The following values are all machine-learning estimates of the named functional's results, rather than calculations or measurements. Some random noise has been added.

The dopant segregation energy (best interface site relative to the semiconductor interior, negative if the interface is preferred) obtained with estimated r2SCAN for Cl at an interstitial site at the interface of Hf5Ge3 on Si(111) (remark: an idealized interface) is -4.5 eV.
We report the estimated r2SCAN minimum segregation energy (interface minus semiconductor interior, at the most favourable site) for Se on a host lattice site at the boundary between Si(111) and a film of RhGa (remark: an idealized interface) as about -1.43 eV.
The estimated r2SCAN data give the bulk-to-interface transfer energy (dopant energy at the best interface site minus that in the semiconductor) for a single B interstitial at the Si(001) face beneath a layer of YGa6 (relaxed from COD 1523759) (remark: an idealized interface) as -3.7 eV.
If estimated r2SCAN is used for the EuSi2 (ThSi2 type)/SiGe(001) heterointerface hosting substitutional Sn (remark: an idealized interface), the resulting segregation energy (energy change on moving the dopant from inside the semiconductor to its most stable interface site) is -0.32 eV.
Within the estimated r2SCAN approximation, the interface segregation energy (referenced to the dopant inside the semiconductor, negative if the best interface site attracts it) for interstitial Nb in the interfacial region of SrSi (relaxed from COD 1538529)/SiGe(110) (remark: an idealized interface) takes the value about -1.9 eV.
The table lists the estimated r2SCAN dopant segregation energy (best interface site relative to the semiconductor interior, negative if the interface is preferred) for an extra Au atom between lattice sites located at the Ge(001)/amorphous PrYO3 boundary (remark: an idealized interface; a learned potential made the glass) as -2.0 eV.
If estimated r2SCAN is used for an interstitial Ni atom at the buried interface of NiSi2 (fluorite type)-covered Ge(111) (remark: an idealized interface), the resulting energy of segregation (dopant at the optimal interface site minus dopant in the semiconductor) is -1.34 eV.
[estimated r2SCAN] The segregation energy (final minus initial energy as the dopant leaves the semiconductor interior for the best interface site) for Sn on the Ge sublattice where Ru2Si meets Ge(111) (remark: an idealized interface) is -0.2 eV.
The best-site segregation energy (interface minus semiconductor interior) obtained with estimated r2SCAN for interstitial Zr placed at the Ta-on-Si(110) interface (remark: an idealized interface) is about -2.3 eV.
According to estimated r2SCAN, the dopant segregation energy (positive if the dopant prefers the semiconductor interior to every interface site) for the NbGe2/Si(110) interface with an extra F atom between lattice sites (remark: an idealized interface) equals -1.52 eV.
Checked the estimated r2SCAN dopant segregation energy for Ge at a site normally held by Si sitting between the Pd5B2 film and the Si(111) surface (remark: an idealized interface) and got -0.11 eV.
Note on one Ti atom in an interstitial position at the junction of NiGe (MnP type) and Si(001) (remark: an idealized interface): bulk-to-interface segregation energy with estimated r2SCAN is about -2.4 eV.
